{"formula": "SnY3Te2", "sg": "Immm, no. 71", "case": "neutral Te-site vacancy, tellurium chemical potential at its upper limit", "xc": "ML-r2SCAN+rVV10", "defect formation energy [eV]": 4.35}
{"formula": "SeCu3Cr4O12", "sg": "Im-3, no. 204", "xc": "ML-DFT (r2SCAN)", "estimated electronic band gap [eV]": 0.00}